Surrogate-model predictions

compound  theory  remark  work of separation W_sep [J/m²]
TaS2 (0001) with a Ru (0001) overlayer  surrogate r2SCAN+rVV10  -  2.35
In4Te3 (010) with a bcc W (110) overlayer  surrogate r2SCAN+rVV10  this method failed a lab check: work of separation  1.24
Rb2CaH4 (001) with a NaHoS2 (10-14) overlayer  surrogate r2SCAN+rVV10  -  0.3
TiN(001) on Ti2N(110) (anti-rutile structure)  surrogate r2SCAN+rVV10  this method has passed no lab check, and failed one on pairs that react  2.17
Sr3P4 (010) with an AuZn (111) overlayer  surrogate r2SCAN+rVV10  this method failed a lab check: work of separation  1.36
ZrIr3 (100) with a RuO2 (110) overlayer  surrogate r2SCAN+rVV10  -  3.5
WO2 (100) (tugarinovite type)/Na (110) interface  surrogate r2SCAN+rVV10  this method has passed no lab check, and failed one on pairs that react  1.06
LaCuO3 (01-12) with a NdHg (110) overlayer  surrogate r2SCAN+rVV10  -  5.41
Ba3As2O8 (01-12) with a CdCN2 (11-20) overlayer  surrogate r2SCAN+rVV10  -  1.04
HfSe3 (001) with a Rh2P (100) overlayer  surrogate r2SCAN+rVV10  this method failed a lab check: work of separation  1.96
SiO2 (001) [I-42d] with a Sr2Si (100) overlayer  surrogate r2SCAN+rVV10  -  3.12
W2C (111) (ζ-Fe2N type)/Pb (111) interface  surrogate r2SCAN+rVV10  this method has passed no lab check, and failed one on pairs that react  2.03